These calculated values have been blurred a little, so none is exact.

We consider a Σ11(113) GB in Mo with interstitial C at site 3, for which the approximate r2SCAN grain boundary segregation energy per defect is about -1.69 eV.
In approximate r2SCAN (Ansatz, on a learned potential's structure, mesh ang: 32, spin orbit: True), the grain boundary segregation energy per defect associated with a Σ7(123) grain boundary in Ir with substitutional Cl at the tight site is about -2.17 eV.
Approximate r2SCAN grain boundary segregation energy per defect for Ru (10$\bar{1}$4) GB structure 2 with S_i at site 3: -2.82 eV.
The approximate r2SCAN (Ansatz, on a learned potential's structure, mesh ang: 32) result for the grain boundary segregation energy per defect of a Σ13(320) grain boundary in Ir with substitutional Cl at the loose site is -3.08 eV.
For the Cu Σ5(210) GB with interstitial C (site 1) in a 2× supercell, the approximate r2SCAN (Ansatz, on a learned potential's structure, coarse mesh) grain boundary segregation energy per defect is about -0.43 eV.
[approximate r2SCAN (VASP, on a learned potential's structure, cutoff ev: 450, mesh ang: 32)] The grain boundary segregation energy per defect for a Σ9(221) grain boundary in Cu with substitutional S at the loose site (2-fold supercell) is about -0.7 eV.
For a Σ = 3 (111) boundary in cobalt with nitrogen occupying interstice 1 (2-fold cell), the grain boundary segregation energy per defect at the approximate r2SCAN level of theory is -0.1 eV.
Next is a Σ7(123) grain boundary in W with C in hole 1, where approximate r2SCAN (Ansatz, relaxing) puts the grain boundary segregation energy per defect at about -2.3 eV.
In approximate r2SCAN, the grain boundary segregation energy per defect associated with a (10-11) grain boundary in Ru with S in hole 1 and S for its tight atom is -1.7 eV.
We report the approximate r2SCAN (VASP, on a learned potential's structure, cutoff ev: 450, mesh ang: 32) grain boundary segregation energy per defect for a Σ5(310) grain boundary in Cu with C in hole 1 and O for its roomy atom as about -0.5 eV.
For a Σ13(320) Rh grain boundary with N substituted at the tight site, the grain boundary segregation energy per defect expected from approximate LDA (VASP, on a learned potential's structure) is about 0.1 eV.
System: a Σ5(310) grain boundary in W with a vacancy at the tight site; functional: approximate r2SCAN; grain boundary segregation energy per defect: -3.21 eV.
Approximate r2SCAN (Ansatz, on a learned potential's structure, mesh ang: 32) puts the grain boundary segregation energy per defect for a (10-15) grain boundary in Ru with C in hole 1 and C in hole 2 and O for its tight atom at about -1.8 eV.
The approximate r2SCAN (VASP, on a learned potential's structure, cutoff ev: 450, grain ang: 14, mesh ang: 45, relaxed ang: 10, semicore: True) functional places the grain boundary segregation energy per defect for the Mo Σ11(332) grain boundary substitutionally co-doped with O (loose site) and S (tight site) at about -1.82 eV.
With the approximate r2SCAN functional, the grain boundary segregation energy per defect for a Σ19(116) grain boundary in molybdenum with interstitial carbon at site 3 and with sulfur and oxygen replacing the host atoms at the spacious and compressed sites respectively works out to about -1.85 eV.
Modelling a Ru (20$\bar{2}$3) GB with a compressed-site vacancy and with C segregated to interstice 3 and S to the expanded substitutional site with approximate r2SCAN (Ansatz, on a learned potential's structure, coarse mesh), one finds that the grain boundary segregation energy per defect is -1.54 eV.
The approximate HSE06 (Ansatz, on a learned potential's structure, mesh ang: 24) result for the grain boundary segregation energy per defect of a Σ11(113) grain boundary in Ir with O in hole 1 is -1.98 eV.
